Surrogate-model predictions

compound & symmetry & system & method & remark & result \\
\hline
monoclinic HfO2 & P21/c & Be on Hf's site next to Na on Hf's site & estimated hybrid DFT (HSE06) & shallow levels aren't counted & transition level below conduction band (0/-1) 4.82 eV \\
c-Si & - & interstitial C neighboring interstitial Na & estimated hybrid DFT (HSE06) & shallow levels aren't counted & transition level above valence band (0/-1) 1.09 eV \\
4H-SiC & P6$_{3}$mc & C-site P neighboring C-site Pd & estimated hybrid DFT (HSE06) & shallow levels aren't counted & transition level above valence band (+3/+2) 0.06 eV \\
zinc-blende GaAs & F$\bar{4}$3m & Ga-site Lu neighboring interstitial Mn & ML-hybrid DFT (HSE06) & - & binding energy (positive if they attract) (between neutral defects) 0.19 eV \\
GeO2 & P42/mnm & S migration by the vacancy mechanism, rutile, on O's site, paired with a vacancy of O, charge 0 & estimated hybrid DFT (HSE06) & - & migration barrier 3.87 eV \\
zircon-type HfSiO$_{4}$ & - & O-site P neighboring interstitial Be & ML-estimated hybrid DFT (HSE06) & - & binding energy (positive if they attract) (P_O(-1) + Be_i(0) → P_O–Be_i(-1)) 0.68 eV \\
ordered Hf$_{0.5}$Zr$_{0.5}$O$_{2}$ & Pc & Hf-site Cu neighboring antisite Zr on the Hf sublattice, ordered alloy phase & ML-hybrid DFT (HSE06) & - & binding energy (positive if they attract) (Fermi level at the host's own trapped hole's level) 0.21 eV \\
C & Fd$\bar{3}$m & C-vacancy-assisted migration of C-site Mn, diamond-cubic, q=-2 & ML-hybrid DFT (HSE06) & - & migration barrier 7.05 eV \\